ML-r2SCAN+rVV10 with HSE06 band edges predicts that Sr (111) bonded to SrSnO3 (001) has an n-type barrier height of -0.28 eV.
ML-r2SCAN+rVV10 with HSE06 band edges predicts that Pt3Sn (111) bonded to β-silicon nitride-type Si3N4 (0001) has an n-type barrier height of 4.29 eV.
ML-r2SCAN+rVV10 with HSE06 band edges gives Ir (001) bonded to KTaO3 (110) an n-type barrier height of 0.20 eV.
ML-r2SCAN+rVV10 with HSE06 band edges gives Mo (110) bonded to LaPO4 (010) an n-type barrier height of 3.05 eV.
ML-r2SCAN+rVV10 with HSE06 band edges gives Ag (001) bonded to AlN (11−20) an n-type barrier height of 2.97 eV.
ML-r2SCAN+rVV10 with HSE06 band edges gives Ag (111) bonded to LiYF4 (101) an n-type barrier height of 4.19 eV.
ML-r2SCAN+rVV10 with HSE06 band edges predicts that Pt (111) bonded to La-terminated La2SiO5 (010) has an n-type barrier height of 3.38 eV.
ML-r2SCAN+rVV10 with HSE06 band edges predicts that Ir (111) bonded to SrO-terminated SrTiO3 (001) has an n-type barrier height of 1.84 eV.